* tetragonal Sc₂Ir₅AlB₂ (P4/mbm, no. 127): ML-r2SCAN modulus of rigidity 133 GPa
* Pd₂Si/ZnO(0001) stack: ML-r2SCAN with HSE06 band edges (remark: this method failed a lab check) n-type Schottky barrier -0.4 eV
* Mg-Si-Y-O-N glass (cation ratio Mg:Si:Y = 63:33:4, N/(N+O) = 0.16): ML-r2SCAN (remark: a learned potential made the glass) estimated electronic gap counting tail states 3.3 eV
* Ga–As–Se–S glass (49 at.% Ga, 17 at.% As, 4 at.% Se and 30 at.% S): ML-r2SCAN+D3 (remark: a learned potential made the glass) formation energy E_f -0.5 eV atom⁻¹
* orthorhombic FeP₂(101) on a rock-salt MgO(100) substrate: ML-r2SCAN+rVV10 (remark: this method failed a lab check) work of separation 0.7 J m⁻²
* orthorhombic KVO₃·H₂O (Pna2₁, no. 33): ML-r2SCAN electronic contribution to the dielectric constant 2.8
* La4Y2Ga12Fe3IrPt2 (Cmmm): ML-r2SCAN formation energy per atom -0.7 eV atom⁻¹
* tetragonal YTiRuSi₂(001) (I-4m2, no. 119): ML-r2SCAN electron work function 2.8 eV
* Si-La-Mg-O-N glass (cation ratio Si:La:Mg = 48:33:19, N/(N+O) = 0.38): ML-HSE06 (remark: a learned potential made the glass) estimated electronic gap counting tail states 4.0 eV
* TmCd2 (P6/mmm): ML-r2SCAN bulk modulus B0 66 GPa
* triclinic C₉H₁₀ClF₂NPd (P-1, no. 2): ML-r2SCAN+rVV10 CBM effective mass 8 m₀
* Sc2VTe4 (C2/m), (11-1) surface: ML-RPBE RPBE adsorption energy of CO -0.6 eV
* orthorhombic RbGdHgTe₃ (Cmcm, no. 63): ML-r2SCAN+rVV10 CBM effective mass 0.4 m₀
* tetragonal AuI(001) on a trigonal Ag₂BaS₂(10-11) substrate: ML-r2SCAN+rVV10 (remark: this method failed a lab check) work of separation 0.3 J m⁻²
* amorphous Ge29Si9Sb11S39Se12: ML-r2SCAN+D3 (remark: a learned potential made the glass) formation energy E_f -0.2 eV atom⁻¹
* SiAlYOx glass (Si:Al:Y = 60:31:9): an ML model of a learned potential density (d) 2.6 g/cm3
* amorphous Ga75Al20B5 oxynitride with 34% N: ML-r2SCAN with HSE06's shift (remark: a learned potential made the glass; this method failed a lab check) estimated optical band gap Eg from the Tauc plot 3.2 eV
* Al3InB4O12 (P-1), Si on B's site: ML-DD-RSH-CAM (remark: further charges may be stable) E(+/0) - E_VBM 6.5 eV
* orthorhombic Th₂ZrNbSb₂ (Cmmm, no. 65): ML-r2SCAN formation energy per atom -0.7 eV atom⁻¹
* hexagonal molybdenum (Mo) (P6₃/mmc, no. 194), dilute Ru impurity: ML-r2SCAN E_sol relative to the pure solute element 0.2 eV
* trigonal Zr₁₆Sb₄MoSe (P3m1, no. 156): ML-r2SCAN unscreened plasma frequency 1.9 eV
* trigonal Cs₃NaBa₂O₈ (P-3m1, no. 164): ML-r2SCAN+U CBM effective mass 0.9 m₀
* Ir20Ni3B6 (Fm-3m): ML-r2SCAN estimated bandgap 0.0 eV
* amorphous Ta0.8La0.2O2.3 on monolayer WS2: ML-r2SCAN with hybrid band edges (remark: a learned potential made the glass; this method failed a lab check) ΔEc (Ta₀.₈La₀.₂O₂.₃ minus WS₂) 1.1 eV
* trigonal NaTlZrBr₆ (P-31c, no. 163): ML-r2SCAN+rVV10 effective mass (holes) 0.7 m₀
* Ru₂B₃/Si(111) stack, with Ir segregated at the interface: ML-r2SCAN energy per unit interface area 0.4 J m⁻²
* Ni (Fm-3m), dilute Ir solute: ML-r2SCAN E_sol relative to the pure solute element 0.1 eV
* triclinic C₁₅H₈O₇S (P-1, no. 2), neutral missing hydrogen atom, H-rich: ML-r2SCAN E_f 2.0 eV
* Y2Au3CuSi4 (P-4m2): ML-r2SCAN estimated bandgap 0.0 eV
* orthorhombic In₂Ag₂SO₃ (Pbam, no. 55): ML-r2SCAN and r2SCAN+rVV10 εs 13
* amorphous Ta50Si31Y11Ti8 oxide: an ML model of a learned potential density (d) 5.1 g/cm3
* trigonal Sc₂GaF₉ (P-3m1, no. 164): ML-r2SCAN bulk modulus B0 102 GPa